cadmium nickel oxide (CdNi4O5) [Immm, no. 71] was studied in ML-HSE06, where its ε_inf equals 4.99. Within ML-HSE06, lanthanum magnesium gallium oxide (LaMg2GaO5) [Cmcm, no. 63] is found to have an ε_inf of 3.64. Within ML-HSE06, yttrium molybdenum nitride (Y3MoN5) [C2/m, no. 12] is found to have an ε_inf of 6.87. CuFeO3 [P212121] was studied in ML-HSE06, where its ε_inf equals 9.9. zinc aluminum nitride (Zn9Al2N8) [R3c, no. 161] was studied in ML-r2SCAN, where its r2SCAN electronic dielectric constant equals 7.24. Within ML-HSE06, MgZrSc2MoS3O5 [R-3c, no. 167] is found to have an ε_inf of 5.98. Sr5(AsO4)3Cl [P1, no. 1] was studied in ML-r2SCAN, where its ε_inf equals 2.95. calcium aluminum vanadium oxide (Ca5Al6V4O24) [I4_122, no. 98] was studied in ML-r²SCANh, where its ε_inf equals 3.34. calcium zinc sulfide (CaZnS2) [Pna2_1, no. 33] was studied in ML-r²SCAN and r²SCAN+rVV10, where its ε_inf equals 4.43. SrLa2Si2O8 [P1, no. 1] was studied in ML-r2SCAN, where its r2SCAN electronic dielectric constant equals 3.45. zinc beryllium sulfide (Zn3BeS4) [Pmn2_1, no. 31] was studied in ML-r2SCAN, where its ε_inf equals 5.31. SrHf3Ga4P2O18 [C2/c, no. 15] was studied in ML-r2SCAN, where its r2SCAN electronic dielectric constant equals 3.36. Within ML-r²SCAN+U+rVV10 and HSE06, Pu(HF2)F2 [Cmcm, no. 63] is found to have an ε_inf of 2.29. magnesium mercury tin telluride (Mg11Hg4SnTe16) [I-42m, no. 121] was studied in ML-r2SCAN, where its r2SCAN electronic dielectric constant equals 7.00. Ba2Ca23Pd9O40 [C2] was studied in ML-HSE06, where its ε_inf equals 4.50. Within ML-HSE06, K4I2O9 (potassium dimesoperiodate) [P6_3/mmc, no. 194] is found to have an ε_inf of 2.55. Within ML-r2SCAN, Ca7HfGe6O21 [R3] is found to have an ε_inf of 3.37. magnesium aluminum vanadium oxide (MgAlVO4) [P4_122, no. 91] was studied in ML-r²SCAN and HSE06, where its ε_inf equals 3.51. LiGeSbSe3 [P3m1] was studied in ML-HSE06, where its ε_inf equals 16.2. Within ML-r2SCAN, H10C11 [P1, no. 1] is found to have an ε_inf of 2.98. dysprosium beryllium rhodium selenide (Dy3BeRhSe7) [P6_3, no. 173] was studied in ML-HSE06, where its ε_inf equals 8.5. Within ML-HSE06, iron tantalum oxide (Fe2TaO6) [I-4, no. 82] is found to have an ε_inf of 6.69. Sr2SeS [R3m] was studied in ML-r²SCAN and r²SCAN+rVV10, where its ε_inf equals 4.45. Within ML-r2SCAN, lanthanum uranium telluride (La6UTe12) [Immm, no. 71] is found to have an ε_inf of 9.9.